ML estimates.

* Ge8O21Sr5 in C2/c, monoclinic, migration of the Sr vacancy, ion charge: 2, path: the easiest: ML-HSE06 on a learned potential's paths barrier height for migration 1.61 eV
* NbO6PbSb in Pmm2, orthorhombic, migration of the O vacancy, ion charge: -2, path: the easiest: ML-HSE06 on a learned potential's paths barrier height for migration 0.80 eV
* O3SrTi in P4mm, tetragonal, migration of the Sr vacancy, ion charge: 2, path: the easiest: ML-r2SCAN on a learned potential's paths barrier height for migration 4.05 eV
* O6SrWZr in P-31c, trigonal, interstitial Sr diffusion, ion charge: 2, path: the easiest: ML-HSE06 on a learned potential's paths barrier height for migration 0.99 eV
* CuK2Se4Ta in Fddd, orthorhombic, interstitial Cu diffusion, ion charge: 1, path: the easiest: ML-r2SCAN on a learned potential's paths barrier height for migration 0.29 eV
* Cd2S4SiSr in Pmn21, orthorhombic, interstitial Cd diffusion, ion charge: 1, path: the easiest: ML-r2SCAN on a learned potential's paths barrier height for migration 0.31 eV
* ordered AlSb0.8P0.2 in P21, monoclinic, interstitial Al diffusion, ion charge: 3, path: the easiest: ML-r2SCAN on a learned potential's paths barrier height for migration 0.73 eV
* NiS8W4 in P63mc, hexagonal, migration of the W vacancy, ion charge: 1, path: the easiest: ML-r2SCAN+rVV10 on a learned potential's paths barrier height for migration 2.57 eV
* O4TeZn in P2/c, monoclinic, migration of the Zn vacancy, ion charge: 2, path: the easiest: ML-r2SCAN on a learned potential's paths barrier height for migration 1.42 eV
* Hf3O8Pb2 in C2, monoclinic, migration of the O vacancy, ion charge: -2, path: the easiest: ML-HSE06 on a learned potential's paths barrier height for migration 0.66 eV
* GaZn4 in I4/m, tetragonal, migration of the Zn vacancy, path: the easiest: ML-r2SCAN on a learned potential's paths barrier height for migration 0.26 eV
* Ag2BaPt3 in P6/mmm, hexagonal, interstitial Ba diffusion, path: the easiest: ML-r2SCAN on a learned potential's paths barrier height for migration 1.23 eV
* Ba3O12SrTi4 in I4mm, tetragonal, migration of the Ba vacancy, ion charge: 2, path: the easiest: ML-r2SCAN on a learned potential's paths barrier height for migration 4.52 eV
* CeO4Th in P-3m1, trigonal, interstitial O diffusion, ion charge: -2, path: the easiest: ML-HSE06 on a learned potential's paths barrier height for migration 1.19 eV
* BiCrO8Ta2 in Pnna, orthorhombic, migration of the Cr vacancy, ion charge: 3, path: the easiest: ML-HSE06 on a learned potential's paths barrier height for migration 3.50 eV
* Ba3C2Ni7 in R-3m, rhombohedral, interstitial Ni diffusion, path: the easiest: ML-r2SCAN on a learned potential's paths barrier height for migration 0.80 eV
* Ca3O5Si in P4/nmm, tetragonal, migration of the O vacancy, ion charge: -2, path: the easiest: ML-HSE06 on a learned potential's paths barrier height for migration 0.69 eV
* N4SiTi6 in Cmcm, orthorhombic, migration of the N vacancy, path: the easiest: ML-r2SCAN on a learned potential's paths barrier height for migration 3.02 eV
* LaPdSb in P63/mmc, hexagonal, interstitial Sb diffusion, path: the easiest: ML-r2SCAN on a learned potential's paths barrier height for migration 0.50 eV
* BeO in P63mc, hexagonal, migration of the O vacancy, ion charge: -2, path: the easiest: ML-HSE06 on a learned potential's paths barrier height for migration 2.24 eV
* As2GaO7Rb in R3, rhombohedral, migration of the O vacancy, ion charge: -2, path: the easiest: ML-HSE06 on a learned potential's paths barrier height for migration 0.79 eV
* Ge3La6Nb4O6S in P63/m, hexagonal, interstitial S diffusion, path: the easiest: ML-r2SCAN on a learned potential's paths barrier height for migration 1.10 eV
* CuCrO4 in C2/c, O migration by the vacancy mechanism, charge: -2, path: the easiest: ML-HSE06 on a learned potential's paths barrier height for migration 0.79 eV
* NiOs in P4/mmm, tetragonal, interstitial Os diffusion, path: the easiest: ML-r2SCAN on a learned potential's paths barrier height for migration 0.72 eV
* Bi2Te3 in Fddd, Te migration by the vacancy mechanism, charge: -2, path: the easiest: ML-r2SCAN+rVV10 on a learned potential's paths barrier height for migration 1.11 eV
* FLuO in R-3m, rhombohedral, migration of the F vacancy, ion charge: -1, path: the easiest: ML-r2SCAN on a learned potential's paths barrier height for migration 0.58 eV
* CuMgO2 in P4/mmm, tetragonal, migration of the Mg vacancy, ion charge: 2, path: the easiest: ML-r2SCAN on a learned potential's paths barrier height for migration 1.52 eV
* Zn2Sc2O5 in P21, Zn migration by the interstitial mechanism, charge: 2, path: the easiest: ML-HSE06 on a learned potential's paths barrier height for migration 0.53 eV
* BaGa4Se6Si2Tb2 in P21, monoclinic, interstitial Se diffusion, path: the easiest: ML-r2SCAN+rVV10 on a learned potential's paths barrier height for migration 0.73 eV
* CaMnTe2 in P-4m2, tetragonal, interstitial Mn diffusion, ion charge: 2, path: the easiest: ML-r2SCAN+rVV10 on a learned potential's paths barrier height for migration 0.57 eV
* Ba3Sb3Sc in P21/c, monoclinic, migration of the Sb vacancy, ion charge: -3, path: the easiest: ML-r2SCAN+rVV10 on a learned potential's paths barrier height for migration 1.34 eV
* NbRuTa4 in Cmmm, orthorhombic, migration of the Ta vacancy, path: the easiest: ML-r2SCAN on a learned potential's paths barrier height for migration 1.33 eV